Machine-learning estimates, not calculations

monoclinic HfO2, Ba–O defect pair (BaHf–OHf); ML-HSE06; pair binding energy for Ba_Hf′′ + O_Hf^{×} ⇌ (Ba_Hf–O_Hf)′′ (positive if bound): 1.62 eV
quartz (SiO2) (P3_221, No. 154), Al–O defect pair (Al_Si–O_i); ML-predicted HSE06 (remark: shallow levels aren't counted); ε(+/2+) − Ev: 0.24 eV
CuAu-type In0.5Ga0.5As, Ti–Cu defect pair (Ti_Ga–Cu_i), alloy with ordered site occupancy; ML-estimated HSE06; pair binding energy for neutral defects (positive if bound): -0.21 eV
diamond-cubic Ge (Fd-3m), S on Ge's site next to Te on Ge's site; ML-HSE06; pair binding energy for EF at the VBM (positive if bound): 0.72 eV
cubic BN, Ga–Cu defect pair (Ga_B–Cu_i); surrogate HSE06 (remark: shallow levels aren't counted); ε(0/+) − Ev: 4.38 eV
w-AlN, Be–Se defect pair (BeAl–SeN); ML-estimated HSE06 (remark: shallow levels aren't counted); ε(0/2+) − Ev: 0.72 eV
zinc-blende InP, Nb–O defect pair (NbIn–OP); ML-HSE06; pair binding energy for neutral defects (positive if bound): 0.67 eV
ordered Hf0.5Zr0.5O2 (Pc, No. 7), P–Na defect pair (P_Zr–Na_i), alloy with ordered site occupancy; surrogate HSE06 (remark: shallow levels aren't counted); ε(0/2+) − Ev: 4.16 eV
cubic diamond (C), Si–Co defect pair (Si_C–Co_i); ML-predicted HSE06; pair binding energy for neutral defects (positive if bound): 0.13 eV
wurtzite GaN, As–Sc defect pair (AsGa–ScGa); estimated HSE06; pair binding energy for As_Ga^{×} + Sc_Ga^{×} ⇌ (As_Ga–Sc_Ga)^{×} (positive if bound): 0.25 eV
wurtzite ZnO (P63mc), Lu on Zn's site next to interstitial F; ML-estimated HSE06; pair binding energy for Lu_Zn^{•} + F_i′ ⇌ (Lu_Zn–F_i)^{×} (positive if bound): 1.01 eV
monoclinic ZrO2, interstitial Ni (Ni_i) diffusion, singly positive; ML-predicted HSE06; migration barrier: 2.45 eV
diamond cubic Si (Fd-3m), interstitial Be next to interstitial Mn; ML-estimated HSE06; pair binding energy for EF at the VBM (positive if bound): -0.2 eV
zinc-blende GaP, vacancy–C defect pair (V_Ga–C_i); ML-predicted HSE06 (remark: shallow levels aren't counted); Ec − ε(-/0): 1.49 eV
beta-Si3N4 (P6_3/m, No. 176), B–Sn defect pair (BSi–SnSi); ML-HSE06; pair binding energy for neutral defects (positive if bound): 0.32 eV
4H-SiC, Y–Na defect pair (Y_C–Na_i); estimated HSE06; pair binding energy for neutral defects (positive if bound): 2.35 eV
β-Ga2O3, Mo–Li defect pair (Mo_Ga–Li_i); estimated HSE06; pair binding energy for Mo_Ga^{•••} + Li_i^{•} ⇌ (Mo_Ga–Li_i)^{••••} (positive if bound): -1.01 eV
θ-Al2O3, Hf–P defect pair (HfAl–PO); ML-predicted HSE06 (remark: shallow levels aren't counted); ε(0/+) − Ev: 2.34 eV
bixbyite In2O3 (Ia-3), interstitial H next to interstitial Mn; estimated HSE06; pair binding energy for H_i^{•} + Mn_i^{•} ⇌ (H_i–Mn_i)^{••} (positive if bound): -0.04 eV
ZnGaInO4 (P2/m, No. 10), Al–K defect pair (AlZn–KGa), alloy with ordered site occupancy; ML-estimated HSE06; pair binding energy for Al_Zn^{•} + K_Ga′′ ⇌ (Al_Zn–K_Ga)′ (positive if bound): 0.86 eV
sinoite (Si2N2O), As–Te defect pair (AsO–TeO); ML-predicted HSE06; pair binding energy for As_O^{•} + Te_O^{•} ⇌ (As_O–Te_O)^{••} (positive if bound): 0.71 eV
B3 AlAs, Be–W defect pair (BeAl–WAl); ML-predicted HSE06 (remark: shallow levels aren't counted); Ec − ε(0/+): 1.19 eV
zinc-blende Si0.5Ge0.5, Sb–Cr defect pair (Sb_Si–Cr_i), alloy with ordered site occupancy; ML-HSE06; pair binding energy for neutral defects (positive if bound): 0.22 eV
rhombohedral perovskite AlLaO3, F–W defect pair (FO–WLa); estimated HSE06 (remark: shallow levels aren't counted); ε(0/+) − Ev: 4.61 eV